a (51-1)-oriented Rb2KRuF6 surface (space group C2/m, monoclinic) (from the bulk band edges) was studied in ML-DFT (r2SCAN), where its ionization energy equals 4.45 eV.